Approximate values from a learned model for known or invented materials

ML-HSE06 with spin–orbit coupling run on Zn₀.₁₈₇₅Cd₀.₈₁₂₅Se/MgTe₀.₃₁₂₅Se₀.₆₈₇₅, (001) orientation, at the in-plane lattice constant of Zn₀.₁₂₅Cd₀.₈₇₅Se (remark: this method failed a lab check) finished: barrier height for electrons going from the first layer to the second layer = 1.26 eV
ML-r²SCAN+rVV10 run on (102) CuFe₂TbTe₄ surface (space group I4̄2m, No. 121) (remark: 4f levels left out) finished: ionization potential (IP) = 4.88 eV
ML-r²SCAN run on O₈Sn₆Ti (space group F4̄3m, No. 216) (remark: without LO-TO splitting) finished: highest optical phonon frequency at Γ = 720 1/cm
ML-r²SCAN run on AlCd₂LiO₄ (space group I4̄2m, No. 121) finished: static ε_r = 8.6